Estimates, from a fitted model

# ML-estimated bulk modulus [GPa]; ML-estimated Debye characteristic temperature [K]; ML-estimated Young's modulus [GPa]; ML-estimated shear modulus [GPa]; ML-estimated fusion temperature [K]
PtC2: 180 385 244 100 1537
CaHo2O7Tl2: 150 346 145 57 1834
Mn3Sb2: 43 226 64 24.6 1185
Sr3AlO: 44 262 60 23.6 1361
Sc2.5Zr0.3F1.5: 90 417 112 43.8 1589
CoVO4: 90 515 145 58 1453
Mg3H3VO7: 76 589 120 47.2 1170
Sr0.77Al0.23O2: 90 434 110 43.6 1485
Cd4Lu6O12S: 140 324 138 52 2000
Sr1.91Ca0.09NiWO6: 150 424 174 69 2193
LiSbSiO5: 110 553 159 62 1605
CrSiSe3: 42 262 55 22.3 1204
Mn(NbSe3)2: 44 211 58 23.4 1348
Sm1.9Tm0.1Ir2S7 [Fd-3m, cubic]: 110 302 124 50.0 1733
Sr3Pr2(SiS4)3: 48 289 60 24.1 1486
Mg10(PO4)6(OH)2: 90 639 136 56 1483
GdFe12B6 [R-3m]: 210 548 272 109 1829
Ga7Fe3Se4O23: 70 384 92 34.8 1178
Mg0.98Cd0.02H2O2 [P-3m1, trigonal]: 41 572 88 36.5 1019
Pt4B5: 250 304 192 72 1443
Pb0.97Sn0.03SbO2I: 38 173 47.6 19.2 964
Zn3Cl2S2: 37 248 46.6 17.6 987
Si3O4: 67 598 128 53 1208
K3ZnCu7IO9: 54 281 60 22.8 1217
Ti6Sn3N5: 140 431 199 77 1812
TaTi2: 120 196 73 27.4 1874
Y1.7In0.3O3: 150 468 171 64 2417
Pd7Se4: 120 225 87 31.3 1165
Os4Br8O9: 22 163 36.0 13.9 597
Os2N: 390 392 368 146 2154
Si7Ru3: 190 591 273 112 1778
ZrSiO: 180 612 284 118 2123